Formula; Space group; System; Method; Remark; Result
interface between Pd2B and c-BN(001); -; -; ML-r2SCAN with HSE06 band edges; this method failed a lab check; electron injection barrier 2.98 eV
(110) Co2SrSi5 surface; Immm; -; ML-RPBE; -; ΔE_H (RPBE) -0.41 eV
NpCuCsTe3; C2/m; -; ML-HSE06 hybrid DFT; -; predicted band gap 0.86 eV
Ta2Si on AlGaSb2(001); -; -; ML-r2SCAN with HSE06 band edges; this method failed a lab check; electron injection barrier 0.51 eV
TlNdBeSe3; Cmcm; -; ML-HSE06 hybrid DFT; 4f levels left out; predicted band gap 2.44 eV
R-3m NaHF2(11-20)/P6222 CrSi2(10-10); -; -; ML-r2SCAN+rVV10; this method failed a lab check; work of separation (WoS) 1.06 J/m2
Ti3SiB4; P4/mmm; -; ML-r2SCAN meta-GGA; -; shear elastic modulus 188 GPa
KNaAg2N2Cl8; Pc; -; ML-r2SCAN+U; -; shear elastic modulus 5.3 GPa
CuCrBr7Cl; P-42c; -; ML-r2SCAN and r2SCAN+rVV10; -; optical dielectric constant 5.37
ZrO2 with a crystalline W3NiN4 metal gate; -; -; ML-r2SCAN meta-GGA; "a learned potential made the glass; this method failed a lab check"; EWF 4.13 eV
Bi2Y3Se; Immm; -; ML-r2SCAN+rVV10; -; plasma frequency 3.66 eV
Fm-3m Cu(111) on I-42m Cu2ZnGeS4(110); -; -; ML-r2SCAN+rVV10 with HSE06 band edges; this method failed a lab check; electron injection barrier 0.70 eV
Os(10-10) contact to single-layer α-In2Se3 (tetrahedral In down); -; -; ML-r2SCAN+rVV10; -; unrelaxed separation energy per unit area 4.05 J/m2
I4/mmm Y2BiO2(103)/Pm-3m ScPt3(100), coincidence cell 2; -; -; ML-r2SCAN+rVV10; this method failed a lab check; work of separation (WoS) 2.37 J/m2
Zn4CaBa5; P4/mmm; -; ML-DFT (PBEsol); -; predicted band gap 0.00 eV
(10-12) GaCu3Ta2 surface; P63/mmc; -; ML-r2SCAN meta-GGA; -; electron work function 4.19 eV
Mo4VTa5; I422; -; ML-r2SCAN meta-GGA; -; shear elastic modulus 74 GPa
Y3Ge5 on 4H-SiC(0001); -; -; ML-r2SCAN meta-GGA; -; interfacial energy σ 1.56 J/m2
Sc2Se3; C2/m; Mn on Sc's site; ML-HSE06 hybrid DFT; further charges may be stable; acceptor level (0/-1) above E_v 0.50 eV
AgRhZr4; P4/mmm; -; ML-r2SCAN meta-GGA; -; E_f -0.34 eV/atom
Nb(110) on ReB2(10−10) (rhenium diboride structure); -; -; ML-r2SCAN+rVV10; this method failed a lab check; interfacial cleavage energy 5.48 J/m2
I-4 Zr3Te(110) on I41/amd BaCu2O2(112); -; -; ML-r2SCAN+rVV10 with HSE06 band edges; this method failed a lab check; electron injection barrier 0.33 eV
Rh14Sn5Fe8Ga5Mn; P-62m; -; ML-r2SCAN meta-GGA; -; E_f -0.35 eV/atom
(0001) HfNiB2O6 surface; R-3; -; ML-r2SCAN+U; -; surface energy γ 1.15 J/m2